Machine-learning estimates, not calculations

## diamond cubic Si (Fd-3m), interstitial Cl next to interstitial Cu
surrogate HSE06 results
stabilization energy of the pair in Cl_i(+1) + Cu_i(0) → Cl_i–Cu_i(+1): 0.51 eV

## 4H-SiC, nearest-neighbour configuration of one Al atom in place of a host Si atom and Cu at an interstitial site
estimated HSE06 results
charge-conserving binding energy for Al_Si(-1) + Cu_i(+1) → Al_Si–Cu_i(0): 0.85 eV

## baddeleyite (ZrO2), Sb_Zr substitution beside Cl substituting for O
ML-HSE06 results
binding energy of the neutral pair: 2.17 eV

## wurtzite GaN, P_N substitutional defect as a nearest neighbour of Y substituting for Ga
ML-predicted HSE06 results
energy lowering upon pairing, P_N(+1) + Y_Ga(0) + 3 h⁺ → P_N–Y_Ga(+4): 0.2 eV

## α-quartz SiO2, 1NN complex of a vacant O site with interstitial C
ML-HSE06 results
binding energy associated with v_O(+2) + C_i(+1) → v_O–C_i(+3): -0.35 eV

## β-Ga2O3, complex of lutetium at a gallium site and an extra, interstitial gallium atom
surrogate HSE06 results
binding energy (attraction positive) for Lu_Ga(0) + Ga_i(+1) → Lu_Ga–Ga_i(+1): 0.23 eV

## monoclinic HfO2, Be_Hf-Li_Hf complex
surrogate HSE06 results
binding energy of the neutral pair: 1.58 eV

## h-BN, first-neighbour pair formed by the Zr_B substitutional defect and a single Fe atom replacing B
estimated HSE06 results
binding energy of the neutral pair: 2.16 eV

## InGaZnO4 (P2/m), Zn_Ga substitutional defect next to substitutional Ag on the In site, an ordered alloy
ML-HSE06 results
neutral complex dissociation energy: 0.33 eV

## wurtzite ZnO (P63mc), nearest-neighbour configuration of the Ca-on-Zn substitution and interstitial Li
ML-estimated HSE06 results
pair binding energy at total charge +1: 0.06 eV

## α-Al2O3, Cl at a site normally held by O next to interstitial Co
ML-HSE06 results
binding energy (positive if they attract) (Cl_O(+1) + Co_i(-1) + e⁻ → Cl_O–Co_i(-1)): 1.35 eV